Surrogate-model predictions

We ran ML-estimated HSE06 on the vacancy–nitrogen complex (V_O–N_i) in monoclinic zirconium dioxide (P21/c, No. 14) and found that its binding energy E_b (positive if bound) for (V_O–N_i)[0] formed from V_O[2+] + N_i[2-] is 2.72 eV. When diffusion of interstitial antimony in fluorite-type calcium fluoride (Fm-3m, No. 225) (triply positive) is calculated with ML-predicted HSE06, the migration barrier is 1.92 eV. When diffusion of interstitial silver in corundum aluminum oxide (R-3c, No. 167) (net charge 0) is calculated with ML-estimated r2SCAN, the migration barrier is 1.26 eV. When vacancy-mediated fluorine diffusion on the nitrogen sublattice in gallium nitride (singly positive) is calculated with ML-predicted r2SCAN, the migration barrier is 3.8 eV. We ran surrogate HSE06 on Mg on Si's site next to interstitial F in 4H-SiC (P63mc) (remark: shallow levels aren't counted) and found that its (0/1-) charge transition level below the CBM is 2.14 eV. We ran ML-estimated HSE06 on the gallium–vacancy complex (GaY–VO) in cubic yttria (Ia-3, No. 206) and found that its binding energy E_b (positive if bound) for (Ga_Y–V_O)[1+] formed from Ga_Y[0] + V_O[1+] is 0.73 eV. We ran ML-estimated HSE06 on the indium–potassium complex (InLa–KLa) in hexagonal lanthana (P-3m1, No. 164) and found that its binding energy E_b (positive if bound) for (In_La–K_La)[0] formed from In_La[0] + K_La[0] is 0.7 eV. When the titanium–hydrogen complex (Ti_Hf–H_i) in ferroelectric orthorhombic hafnia is calculated with ML-estimated HSE06, the binding energy E_b (positive if bound) for (Ti_Hf–H_i)[0] formed from Ti_Hf[1-] + H_i[1+] is 0.5 eV. When vacancy-mediated carbon diffusion on the cobalt sublattice in hcp cobalt (P63/mmc, No. 194) is calculated with estimated r2SCAN, the migration barrier is 0.97 eV. We ran ML-predicted HSE06 on the beryllium–vacancy complex (BeIn–VO) in bixbyite indium(III) oxide (remark: shallow levels aren't counted) and found that its (2+/1+) charge transition level above the VBM is 0.52 eV. We ran ML-HSE06 on diffusion of interstitial gallium in rutile titanium dioxide (P42/mnm, No. 136) (singly positive) and found that its migration barrier is 0.79 eV. When P migration by the interstitial mechanism in Ge (Fd-3m) (diamond-cubic, charge +1) is calculated with ML-estimated HSE06, the migration barrier is 0.47 eV. When a germanium-vacancy complex (GeSi–VSi) in silicon is calculated with surrogate HSE06 (remark: shallow levels aren't counted), the (1-/2-) charge transition level above the VBM is 1.04 eV. When O on N's site next to interstitial Li in h-BN (P63/mmc) is calculated with ML-predicted HSE06, the binding energy E_b (positive if bound) for (O_N–Li_i)[1-] formed from O_N[0] + Li_i[1-] is 1.67 eV. We ran estimated HSE06 on the silver–potassium complex (Ag_Cd–K_i) in cadmium telluride and found that its binding energy E_b (positive if bound) for neutral pair from neutral constituents is 1.8 eV. When the magnesium–tantalum complex (MgMo–TaMo) in 2H-molybdenum disulphide is calculated with ML-estimated HSE06 (remark: shallow levels aren't counted), the (1-/2-) charge transition level above the VBM is 0.77 eV.